Provenance: each value below was estimated by a machine-learned model emulating the named method, and none was calculated or measured. Some random noise has been added.

The table lists the ML-predicted HSE06 binding energy of the complex (positive = bound) for neutral pair from neutral constituents for a C-for-Si substitution complexed with a Sb-for-Si substitution in zinc-blende Si0.5Ge0.5 (#216, an ordered alloy) as 0.6 eV.
With exchange and correlation described by ML-predicted HSE06, the binding energy for neutral defects (> 0 is attractive) for Ba_{Ge}–Nbᵢ in Ge is 2.40 eV.
Going by ML-predicted HSE06, the pair binding energy (neutral defects, positive = bound) for the complex formed by a vanadium interstitial defect and an O substitutional in α-germanium should be about 3.1 eV.
Note that the ML-predicted HSE06 incremental interstitial binding energy for an interstitial Fe atom bound to the dopant-decorated vacancy Bi4V in diamond cubic Si (remark: all defects neutral) is about 1.01 eV.
Based on ML-predicted HSE06, the interstitial-to-cluster binding energy for α-germanium containing one Au atom in an interstitial position attached to a cluster of four Al substituted next to a vacancy (remark: all defects neutral) is estimated at 4.2 eV.
We report the ML-predicted HSE06 total association energy (energy released when the vacancy and all dopants come together, all species neutral) for the dopant-decorated vacancy B2V in diamond-cubic Ge (Fd-3m) as 0.22 eV.
The E_b for neutral pair from neutral constituents (positive if bound) obtained with ML-predicted HSE06 for the Mn-Y pair (Mn_Si–Y_Si) in zinc-blende SiGe (alloy with ordered site occupancy) is 1.2 eV.
With exchange and correlation described by ML-predicted HSE06, the complex binding energy (neutral defects, isolated defects minus complex) for vanadium on Ge's site next to Y on Ge's site in diamond-cubic Ge (Fd-3m) is 2.7 eV.
In the case of S at an interstitial site trapped by the vacancy-dopant cluster Ga3V in diamond cubic Si (Fd-3m), the interstitial detachment energy (cost of moving the added interstitial far from the cluster, all species neutral) from ML-predicted HSE06 is 5.7 eV.
